Estimates, from a fitted model

# ML-estimated C11 [GPa]; ML-estimated formation enthalpy [eV/atom]; ML-estimated thermal conductivity k [W/mK]; ML-estimated highest phonon frequency [cm⁻¹]; ML-estimated Debye θ [K]
Dy6Be15Ga3B10Ni14 | 284, -0.49, 23, 819, 534
Cd2Ge | 90, 0.01, 12, 144, 231
W3Sb6.2Te0.8 | 188, -0.02, 3.3, 242, 258
V2Ag5 | 146, 0.14, 26, 229, 252
Ru3Se2 | 239, -0.22, 8.0, 288, 305
LaRu4Sb9.6Re2.4 | 208, -0.29, 2.3, 263, 263
Sr3La(GdO3)3 | 180, -3.51, 1.3, 633, 367
ZrSn3 | 125, -0.45, 30, 180, 262
Fe0.37Ni0.63 | 240, -0.08, 120, 288, 443
TiNbPt | 304, -0.65, 12, 284, 303
Fe0.3Cu0.7 | 172, 0.08, 78, 272, 350
In0.82Pb0.18 | 44.9, -0.03, 39, 104, 102
EuAgIBr3 | 34.5, -1.38, 0.55, 199, 122
Fm-3m CsRbCl2 | 35.6, -2.26, 1.1, 127, 154
Im-3m SZrV | 244, -1.16, 12, 385, 428
Al3Ge | 118, -0.06, 67, 300, 381